{"compound": "TaPd2/BP(001) Schottky junction", "method": "ML-DFT (r2SCAN)", "interface energy [J/m²]": 1.2}
{"compound": "Mo/ZnS(110) Schottky junction", "method": "ML-DFT (r2SCAN)", "interface energy [J/m²]": 1.4}
{"compound": "PdIn/GaAs(001) Schottky junction", "method": "ML-DFT (r2SCAN)", "interface energy [J/m²]": 0.9}
{"compound": "Ti2N/Ge(001) Schottky junction", "method": "ML-DFT (r2SCAN)", "interface energy [J/m²]": 1.1}
{"compound": "TiSe/Si(001) Schottky junction, with Ca segregated at the interface", "method": "ML-DFT (r2SCAN)", "interface energy [J/m²]": 0.8}
{"compound": "Gd3Si5 on ZnO(000-1)", "method": "ML-DFT (r2SCAN)", "interface energy [J/m²]": -3.7}
{"compound": "V3Rh/GaP(110) Schottky junction", "method": "ML-DFT (r2SCAN)", "interface energy [J/m²]": 0.7}
{"compound": "MgEr on AlN(10-10)", "method": "ML-DFT (r2SCAN)", "interface energy [J/m²]": 1.0}
{"compound": "TiAl3/Ge(110) Schottky junction", "method": "ML-DFT (r2SCAN)", "interface energy [J/m²]": 1.0}
{"compound": "Be/N-terminated diamond(110) Schottky junction", "method": "ML-DFT (r2SCAN)", "interface energy [J/m²]": 4.6}
{"compound": "ZrNi3/InAlP2(001) Schottky junction", "method": "ML-DFT (r2SCAN)", "interface energy [J/m²]": 0.3}
{"compound": "Ni2B/AlSb(001) Schottky junction", "method": "ML-DFT (r2SCAN)", "interface energy [J/m²]": 0.9}
{"compound": "BeCu/GaN(10-10) Schottky junction", "method": "ML-DFT (r2SCAN)", "interface energy [J/m²]": 0.7}
{"compound": "Ni3Sb/Si(111) Schottky junction", "method": "ML-DFT (r2SCAN)", "interface energy [J/m²]": -0.5}
{"compound": "Co/Ge(001) Schottky junction", "method": "ML-DFT (r2SCAN)", "interface energy [J/m²]": 1.7}
{"compound": "Pt2Si on CdSe(10-10)", "method": "ML-DFT (r2SCAN)", "interface energy [J/m²]": 1.1}